Machine-learning estimates, not calculations

Formula; Symmetry; Case; Method; Remark; Result
alpha-Al2O3; R-3c; Li on Al's site next to interstitial vanadium (V, which isn't a vacancy); ML-estimated HSE; shallow levels aren't counted; (−/2−) double acceptor level below the conduction band 0.79 eV
4H-SiC; P63mc; Co substituting for C paired with P in place of one C atom; surrogate HSE06; shallow levels aren't counted; ε(+1/0) measured down from the conduction band edge 1.63 eV
monoclinic HfO2; -; nearest-neighbor pair of an extra, interstitial Cr atom and a N atom occupying an O site; surrogate HSE06; shallow levels aren't counted; transition level below conduction band (0/-1) 1.59 eV